Estimates, from a fitted model

Table. ML-estimated enthalpy of formation from the elements [eV/atom].
Li2SO3 | -2.01
HgIr | 0.24
La3Ga | -0.39
Na3Mg3In2P3O15 | -2.63
ordered Ba0.5Ca0.5F2 | -4.23
Cs3K4MnGa3Br18 | -1.58
In2TiO4Br2 | -2.08
YbCu9.07Ga2.93 | -0.22
NaAuBr4 | -0.74
SiPd3 (#221) | -0.61
Fe2.1Ge0.9O4 | -1.72
La12Te2PbO24 | -3.22
SnBi (#166) | -0.06
AuCl4Cs | -1.09
CsSbBr6 | -0.99
Ni0.513Fe2.312V0.15O4 | -1.70
EuCr2B6 | -0.56
PCl5 (#12) | -0.75
AuI2 | -0.05
CoH2TeO5 (C2/c) | -1.20
HgMo2O5 | -1.70
W6Ru | 0.03
As4H4 | 0.14
Nb2C | -0.60